## SrCa3Zr20O44 [P-1]
ML-r²SCAN shifted to the HSE06 gap results
Abbe number: 39.0

## Cu1 F3 H4 N1 [Pna21]
ML-r²SCAN shifted to the HSE06 gap results
Abbe number: 39.5

## LiZnF3 [Pm-3m]
ML-r²SCAN shifted to the HSE06 gap results
Abbe number: 98

## B2 Ga3 Li3 S8 [P-1]
ML-r²SCAN+rVV10 with independent particles and HSE06's gap results
Abbe number: 19.2

## As5 Mn3 O20 Sr2 [P-3m1]
ML-r²SCAN+U shifted to the HSE06 gap results
Abbe number: 17.1

## Sr2YSbO6 [P21/c]
ML-r²SCAN shifted to the HSE06 gap results
Abbe number: 48.0

## Ca2 Ge1 N4 Ti1 [Pmn21]
ML-r²SCAN+rVV10 with independent particles and HSE06's gap results
Abbe number: 18.5

## C16H20Cl2N4O4 [C2]
ML-r²SCAN+rVV10 shifted to the HSE06 gap results
Abbe number: 22.1

## Nb1 O6 Sr2 Tb1 [I4/m]
ML-r²SCAN shifted to the HSE06 gap results
Abbe number: 31.0

## As2 O5 Ti1 [C2/c]
ML-r²SCAN+U shifted to the HSE06 gap results
Abbe number: 18.9

## K2RbInBr4 [P2/m]
ML-r²SCAN+rVV10 shifted to the HSE06 gap results
Abbe number: 19.9

## Al6(BO3)5F3 [P63/m]
ML-r²SCAN shifted to the HSE06 gap results
Abbe number: 97

## Ba3 Na1 Nb1 O6 [R-3c]
ML-r²SCAN shifted to the HSE06 gap results
Abbe number: 28.9

## Ba1 Ga1 O7 Y1 Zn3 [P63mc]
ML-r²SCAN shifted to the HSE06 gap results
Abbe number: 32.8

## As1 Cs2 H3 O8 Se1 [P2/m]
ML-r²SCAN shifted to the HSE06 gap results
Abbe number: 61.6

## Ca1 O4 Pm2 [Ama2]
ML-r²SCAN shifted to the HSE06 gap results
Abbe number: 38.7

## Be1 Cd1 S2 [Pna21]
an ML model of an independent-particle absorption spectrum (r²SCAN, shifted to HSE06's gap) results
Abbe number: 19.9

## (NH4)2Cd(NH3)2(C2O4)Cl2 [P-1]
ML-r²SCAN+rVV10 shifted to the HSE06 gap results
Abbe number: 54.6

## Bi2MnScF6 [C2/c]
ML-r²SCAN+U shifted to the HSE06 gap results
Abbe number: 9.5

## Cu1 F5 Li1 [C2/c]
ML-r²SCAN shifted to the HSE06 gap results
Abbe number: 4.46

## LiCaF3 [Pm-3m]
ML-r²SCAN shifted to the HSE06 gap results
Abbe number: 107

## C32H24Br4N8O10Zn [P-1]
ML-r²SCAN+rVV10 shifted to the HSE06 gap results
Abbe number: 17.6

## BaCaCdCl6 [P-31c]
ML-r²SCAN+rVV10 shifted to the HSE06 gap results
Abbe number: 42.3

## F6 Hf1 N1 O1 Rb1 [P3m1]
ML-r²SCAN+rVV10 shifted to the HSE06 gap results
Abbe number: 52.4